Rough figures, taken from calculations and perturbed at random.

Result for Te_N at the AlN/GaN(0001) interface (2.85×10¹⁴ cm⁻²), approximate r2SCAN level, segregation energy (from the interior of AlN): about -1.3 eV.
For diffusion of interstitial palladium in zinc-blende BN (q = 0), approximate HSE06 gives the migration barrier (in all three dimensions) as 2.14 eV.
According to approximate HSE06+SOC, the hole barrier from the first layer into the second for the interface of In0.125Al0.875As0.0625Sb0.9375 with AlxGa1−xSb (x = 0.0625), pseudomorphic on GaSb(001) equals -0.31 eV.
The vacancy formation energy for vacancy-mediated vanadium diffusion on the titanium sublattice in hcp Ti (remark: The search reached its limit of time before it had tried every likely hop, so a lower path is likelier than usual), according to approximate r2SCAN, is 2.4 eV.
Applied to Cl migration by the interstitial mechanism in AlN (P63mc, wurtzite, charge -1) (remark: r2SCAN's barrier changed by +0.32 eV from the smaller supercell to the larger, so it may not be converged in the cell's size), approximate r2SCAN gives the migration barrier (within the (0 0 1) plane) as about 1.4 eV.
Going by approximate HSE06, the energy relative to the main interface site (in place of Ge, in the first atomic layer of Ge) for substitutional Ga on Ge or Si sites at the Ge/Si(110) interface (1.59×10¹⁴ cm⁻²) should be 0.0 eV.
As for C_As at the Al0.25Ga0.75As/GaAs(001) interface (1.56×10¹⁴ cm⁻²), the energy relative to the main interface site (in place of As, in the interior of Al0.25Ga0.75As) with approximate r2SCAN comes out at about 0.0 eV.
Q: What is the approximate HSE06 shift of the band offsets (AlAs less GaAs) for boron sitting on aluminum or gallium sites where the AlAs layer meets the underlying GaAs(001) (1.56×10¹⁴ cm⁻²)? A: about -0.01 eV.
System: Ca on Ga's site next to Mg on Ga's site in β-Ga2O3 (C2/m) (remark: the host may rearrange around Ca_Ga–Mg_Ga(+1)); functional: approximate HSE06; transition level below conduction band (+1/0): about 4.02 eV.
For the segregation energy from the bulk for the Se-doped a-Ti0.50Si0.50/Si contact (wide sample 9, dopant on Si site 1 in the film, next to 2 Ti + 2 Si), the approximate r²SCAN (VASP, relaxed, k points: 3) value is about -2.0 eV.
